Q: What does ML-r²SCAN give for YTc4Si2 (space group No. 65)?
A: The shear modulus G is 95 GPa.